Estimated by a model fitted to DFT

At the ML-predicted HSE06 hybrid DFT level, In on Si's site next to Na on Si's site in beta-Si3N4 in P63/m (remark: shallow levels aren't counted) shows a transition level above valence band (-2/-3) of 2.71 eV.
According to estimated HSE06 hybrid DFT, the B–Ge complex (BAl–GeAl) in α-alumina in R3̄c, No. 167 (remark: shallow levels aren't counted) has a transition level above valence band (+2/+1) of 0.41 eV.
At the ML-estimated HSE06 hybrid DFT level, the Ge–Hf complex (GeZn–HfZn) in zinc blende ZnSe in F4̄3m, No. 216 (remark: shallow levels aren't counted) shows a transition level above valence band (+2/+1) of 1.95 eV.
According to ML-estimated HSE06 hybrid DFT, interstitial C next to interstitial H in 2H-WSe2 in P63/mmc (remark: shallow levels aren't counted) has a transition level above valence band (+1/0) of 0.77 eV.